Estimated by a model fitted to DFT

Q: What does estimated HSE06 give for Mg on B's site next to interstitial F in h-BN (P63/mmc) (remark: shallow levels aren't counted)?
A: The transition level above valence band (+1/0) is 0.82 eV.

Task: estimate the ML-estimated HSE06 result for the La_Hf–Naᵢ complex in monoclinic HfO₂ (No. 14) (remark: shallow levels aren't counted).
Answer: transition level above valence band (0/-2) 5.63 eV

Task: estimate the ML-estimated HSE06 result for the Mn_Si–Nb_Si complex in sinoite (Si₂N₂O) (remark: shallow levels aren't counted).
Answer: transition level above valence band (0/-1) 3.43 eV

Q: What does surrogate HSE06 give for the Mg_Ga–Si_N complex in hexagonal GaN (remark: shallow levels aren't counted)?
A: The transition level above valence band (+5/+4) is 0.4 eV.